According to ML-r²SCAN, Y<sub>6</sub>V<sub>6</sub>Cu<sub>3</sub>Si<sub>4</sub>Ge<sub>3</sub> [P-4m2] has a bandgap calculated with spin–orbit coupling (SOC) of 0.00 eV.

According to ML-r²SCAN, Sc<sub>4</sub>Rh<sub>15</sub>Bi [P4/mmm] has a bandgap calculated with spin–orbit coupling (SOC) of 0.00 eV.

According to ML-r²SCAN, NiTaNbO6 [P3, trigonal] has a bandgap calculated with spin–orbit coupling (SOC) of 2.78 eV.

According to ML-r2SCAN+rVV10, YZnInTe<sub>3</sub> [Pnma] has a bandgap calculated with spin–orbit coupling (SOC) of 1.04 eV.

At the ML-HSE level, CoNb4Te4 [Pbam] shows a bandgap calculated with spin–orbit coupling (SOC) of 0.02 eV.

At the ML-r²SCAN level, Cu<sub>4</sub>Pt<sub>3</sub>Ga [Pmm2] shows a bandgap calculated with spin–orbit coupling (SOC) of 0.00 eV.

According to ML-r²SCAN, Co4WMn3 [P4/mmm] has a bandgap calculated with spin–orbit coupling (SOC) of 0.00 eV.

According to ML-r2SCAN+rVV10, PAsO<sub>3</sub> [P2<sub>1</sub>/c] has a bandgap calculated with spin–orbit coupling (SOC) of 4.58 eV.